Estimates for ideal, clean interfaces

We ran ML-predicted r2SCAN+rVV10 on orthorhombic SrSnO3(001) deposited on hexagonal MoSe2(0001) and found that its work of separation is 0.42 J/m².

When cubic ScPd3(111) deposited on trigonal CaMg2Sb2(0001) is calculated with ML-predicted r2SCAN+rVV10 (remark: this method failed a lab check: work of separation), the work of separation is 1.76 J/m².

We ran ML-predicted r2SCAN+rVV10 on fcc Al(100) deposited on rhombohedral Ni3S2(10-11) and found that its work of separation is 2.03 J/m².

When Pnma YAlO3(100) on Cmc21 K2S3(100) is calculated with ML-predicted r2SCAN+rVV10, the work of separation is 0.91 J/m².

When orthorhombic CuSbS2(001) deposited on hexagonal CdSe(10-10) is calculated with ML-predicted r2SCAN+rVV10, the work of separation is 0.42 J/m².

We ran ML-predicted r2SCAN+rVV10 on fcc Pd(100) deposited on hexagonal YCuO2(11-22) (remark: this method failed a lab check: work of separation) and found that its work of separation is 1.56 J/m².

When Fd-3m ScNi2(100) on Fm-3m HfC(100) is calculated with ML-predicted r2SCAN+rVV10, the work of separation is 3.56 J/m².

We ran ML-predicted r2SCAN+rVV10 on Fddd TiSi2(001) on P4/nmm PbClF(001) (remark: this method failed a lab check: work of separation) and found that its work of separation is 0.73 J/m².

When I4/mcm Ta2Si(211) on P4/nmm BaHCl(001) is calculated with ML-predicted r2SCAN+rVV10 (remark: this method failed a lab check: work of separation), the work of separation is 0.67 J/m².

We ran ML-predicted r2SCAN+rVV10 on Na(110) in contact with TaSi2(10−11) (C40 type) (remark: this method has passed no lab check, and failed one on pairs that react) and found that its work of separation is 1.27 J/m².

When TiN(001) on Sn-ended Ti2SnC(0001) (211 MAX structure) is calculated with ML-predicted r2SCAN+rVV10 (remark: this method has passed no lab check, and failed one on pairs that react), the work of separation is 1.52 J/m².

We ran ML-predicted r2SCAN+rVV10 on Fd-3m Pd13Te3(111) on P63/mmc SrAgP(0001) (remark: this method failed a lab check: work of separation) and found that its work of separation is 2.48 J/m².

When monoclinic TiO(201) deposited on cubic ScS(100) is calculated with ML-predicted r2SCAN+rVV10, the work of separation is 1.16 J/m².

We ran ML-predicted r2SCAN+rVV10 on Ag(111) in contact with V2C(111) (ζ-Fe2N type) (remark: this method has passed no lab check, and failed one on pairs that react) and found that its work of separation is 2.39 J/m².

When Ibam SiSe2(010) on Fm-3m SrS(100) is calculated with ML-predicted r2SCAN+rVV10, the work of separation is 0.29 J/m².

When Ni(001) in contact with KMgF3(110) (cubic perovskite type) is calculated with ML-predicted r2SCAN+rVV10 (remark: this method failed a lab check: a work of adhesion's change between two substrates), the work of separation is 0.65 J/m².